ML-r²SCAN predicts that tin dissolved at low concentration in bcc tungsten has an impurity solution energy relative to its pure element of 1.84 eV. ML-r²SCAN+rVV10 with HSE06 band edges predicts that cubic CdS(110) with a monoclinic La2SiO5(010) overlayer has a valence band offset (La2SiO5 relative to CdS) of -1.25 eV.